Estimates, from a fitted model

Columns: ML-estimated elastic constant C44 [GPa]; ML-estimated formation energy [eV/atom]
B2Ir: 120, -0.17
Sn0.2Ge1.8H6Te: 5.7, 0.06
SiAg: 41, 0.09
V2.85Fe0.15Sb2: 52, -0.25
BaN (P-6m2): 15, -0.62
Bi0.4Y0.6AlO3: 110, -3.10
YbNi2Al2C: 64, -0.55
Nb0.54Ti0.46: 22, -0.03
Fe0.9Co0.1: 110, -0.02
MgNi2B2C: 60, -0.24
Na2PdBr6: 7.3, -0.99
Mo0.09Mn0.91: 110, -0.04
TiZn0.96Ga2.04: 76, -0.41
GeCoH6O6 (P4_2/n): 31, -1.27
Ta0.95Nb0.05P0.83 (I4_1md): 120, -0.90
TiCd3: 50, -0.05
Fe0.99Ba0.01CO3: 39, -1.57
SiC2: 170, -0.16
AgBiBr6Li2: 9, -1.07
InSe0.4Te0.6: 12, -0.45
FeNiSn: 50, -0.13
Cd2Ge: 26, 0.01
Ba2OsO4: 51, -2.31
Ba0.06Ge0.94: 28, -0.05